Neural-network predictions for possibly hypothetical materials:

ML-r²SCAN predicts that a Nb$_3$Au/aluminum phosphide (110) stack has an interface energy of 0.81 J/m².
ML-r²SCAN gives B$_2$BaF$_8$ [P2$_1$/c, #14] a shear modulus of 12.2 GPa.
ML-r2SCAN+rVV10 predicts that CuInSm4Te8 [P-42m] has a bulk modulus of 49.9 GPa.
ML-r2SCAN+rVV10 with HSE06 band edges gives N on Te's site in Ag3NbTe4 [P-43m] (remark: further charges may be stable) a transition level above valence band (0/-1) of 0.18 eV.